Surrogate-model predictions

Formula, Method, Work of separation [J/m²]
α-V3S(110) deposited on rock-salt TbTe(100), estimated r2SCAN+rVV10, 1.6
R-3m B(11-20) on I4/mmm Pr2O2Te(101), estimated r2SCAN+rVV10, 1.4